Estimates, from a fitted model

ML-estimated Debye temperature θ_D [K]:
BiRb2S is 130
Ca2Er3(AsO)2 (I4/mmm) is 300
Pt3Zn2Se8 is 220
Ni0.98Pd0.02Bi3 is 130
Os2NaAs2 is 240
NdZnPd is 210
Ce0.7Pr0.3B6 (Pm-3m, No. 221) is 680
Ag3P2O4 is 230
Sn2Pd2La (I4/mmm, No. 139) is 220
LaGa6Co6 is 400
LaCPd is 260
Sm0.2Hf0.8FeP is 400
NiSrPrO4 (I4/mmm, No. 139) is 400
SnPd2Ca is 230
LaCo2B2C (I4/mmm) is 490
Nb0.7Zr0.3 is 210